# Properties predicted by machine learning

crystal  symmetry  system  functional  remark  result
MnSnRu2Se7  P1, #1  -  ML-r²SCAN+rVV10  -  isotropic average of the lattice thermal conductivity tensor at room temperature without isotopic disorder (phonon Boltzmann equation, r2SCAN meta-GGA) 6.2 W/m·K
Ta3Au  P42/n  (110) surface  ML-r²SCAN+rVV10  -  work function φ 4.23 eV
Zn3CdAg2SnSe7  P-1, #2  -  ML-r²SCANh  without LO-TO splitting  ω_max(Γ) 242 1/cm
LuTaO4  P2/c, #13  Ru dopant on a Ta site  an ML model of the study of a defect (r²SCAN, against HSE06's band edges)  further charges may be stable  E_form (mid-gap Fermi level, growth conditions favoring the defect) 0.67 eV